ML-r2SCAN gives Rb3Na2PuO6 (R-3m) an energy separation to the next conduction band of the same spin of 0.01 eV.
ML-r2SCAN+rVV10 predicts that MgCuFrSe2 (Cmme) has a valence-band density-of-states effective mass of 2.14 m0.